{"formula": "Rb4CaBe7Rh4F32", "sg": "P2_1/m, no. 11", "xc": "ML-r2SCAN+U", "predicted VBM–CBM gap [eV]": 2.21}
{"formula": "AlxGa1−xP (x = 0.75)/AlAs1−xPx (x = 0.4375) heterostructure, pseudomorphic on GaAs(001)", "xc": "ML-HSE06 + spin-orbit coupling", "remark": "this method failed a lab check", "CBM of the second layer relative to the first layer [eV]": 0.11}
{"formula": "SnCl2", "sg": "Pnma, no. 62", "case": "diffusion of interstitial Cl, ion charge: -1, path: the easiest", "xc": "ML-r2SCAN+rVV10 on a learned potential's paths", "migration barrier [eV]": 0.14}
{"formula": "Ir(111) on C(111) (diamond structure)", "xc": "ML-r2SCAN+rVV10 with HSE06 band edges", "n-type Schottky barrier [eV]": 4.05}
{"formula": "amorphous Al2O3/largely disordered Hf3Rh interface", "xc": "ML-r2SCAN meta-GGA", "remark": "a learned potential made the glass; this method failed a lab check", "Φ_m,eff [eV]": 3.65}
{"formula": "PdPtAs4", "sg": "P21/c", "case": "(10-1) surface", "xc": "ML-r2SCAN meta-GGA", "WF [eV]": 5.06}
{"formula": "Cs3AsS4", "sg": "Pnma, no. 62", "xc": "ML-r2SCAN+rVV10", "shear modulus G [GPa]": 7.6}
{"formula": "La2HgO2Se2", "sg": "P-4m2, no. 115", "xc": "ML-r2SCAN meta-GGA", "predicted VBM–CBM gap [eV]": 1.62}